# Learned estimates of DFT results for real and hypothetical materials (not calculations)

Q: What does ML-r2SCAN+rVV10 with HSE06 band edges give for single-layer MoSe₂ in contact with Ag(100) (remark: this method failed a lab check)?
A: The electron Schottky barrier is 0.53 eV.